Surrogate-model predictions for real and hypothetical materials (not simulated directly):

Formula  Space group  Functional  Shear modulus [GPa]
Sr2In2SnS7  P42/ncm  ML-r2SCAN+rVV10  19
Nb₃TaCa₃O₈  R3̄m  ML-r²SCAN  94
GaAgTe₂  P2₁  ML-r²SCAN  17
Co₇V₆  R3̄m  ML-r²SCAN  95
Ni₂Mg₆GeSb  P4/nmm  ML-r2SCAN+rVV10  36
Be₂As₂O₇  P3̄  ML-r2SCAN+rVV10  75
AuPd₄As  C2/m  ML-r²SCAN  31
MgAgGa  P-62m  ML-r²SCAN  30